ML-r2SCAN+U predicts that the (10-12) surface plane of trigonal CoTlSeO6 in #163 (from the bulk band edges) has an electron affinity χ of 6.51 eV.
ML-HSE06 predicts that the (11-1) surface plane of monoclinic yttrium disulfide (YS2) in #12 (from the bulk band edges) has an electron affinity χ of 3.51 eV.
ML-r2SCAN+rVV10 predicts that the (010) surface plane of monoclinic Cd2MgTe3 in #9 (from the bulk band edges) has an electron affinity χ of 3.99 eV.
ML-HSE06 gives the (001) surface plane of triclinic Be5Mg3Dy2SiO13 in #1 (from the bulk band edges) (remark: 4f levels left out) an electron affinity χ of 0.37 eV.
ML-HSE06 gives the (20-21) surface plane of hexagonal TaKB2O6 in #176 (from the bulk band edges) an electron affinity χ of 2.90 eV.
ML-HSE06 gives the (102) surface plane of tetragonal Cd2OSe in #122 (from the bulk band edges) an electron affinity χ of 5.40 eV.
ML-r2SCAN gives the (20-1) surface plane of monoclinic C15H16O4 in #4 (from the bulk band edges) an electron affinity χ of 2.21 eV.
ML-r2SCAN gives the (02-1) surface plane of triclinic PtCu2HfY5Sr3O16 in #2 (from the bulk band edges) an electron affinity χ of 3.52 eV.